Machine-learning estimates, not calculations

NbSi₂(0001) deposited on Ca₂PI(0001) by ML-estimated r2SCAN+rVV10 (remark: this method failed a lab check: work of separation) → work of separation 0.48 J/m²